# Neural-network predictions for materials that may not exist

Calculations on migration of the nitrogen vacancy in tetragonal BaCrN₂ in I-42d (path: the easiest) with ML-r²SCAN on a learned potential's paths yield an E_mig of 1.5 eV.
With ML-r²SCAN on a learned potential's paths, we obtain for Mgᵢ migration in chalcopyrite MgSnP₂ (ion charge: 2, path: the easiest) an E_mig of 0.8 eV.
With ML-r²SCAN on a learned potential's paths, we obtain for migration of the lutetium vacancy in monoclinic LuNb₃O₉ in P2₁/m (ion charge: 3, path: the easiest) an E_mig of 3.3 eV.
With ML-HSE06 on a learned potential's paths, we obtain for Sc migration by the interstitial mechanism in LuSc3(BO3)4 in P-1 (charge: 2, path: the easiest) an E_mig of 1.6 eV.
With ML-r²SCAN+rVV10 on a learned potential's paths, we obtain for Te migration by the vacancy mechanism in Ta3Te4 in C2/m (path: the easiest) an E_mig of 1.8 eV.
With ML-r²SCAN on a learned potential's paths, we obtain for Ta migration by the vacancy mechanism in TaV in Fd-3m (path: the easiest) an E_mig of 1.0 eV.
With ML-r²SCAN on a learned potential's paths, we obtain for N migration by the vacancy mechanism in Hf3TiN4 in Pm-3m (path: the easiest) an E_mig of 2.9 eV.
Calculations on Bᵢ migration in cubic BN in F-43m (ion charge: 3, path: the easiest) with ML-r²SCAN on a learned potential's paths yield an E_mig of 1.2 eV.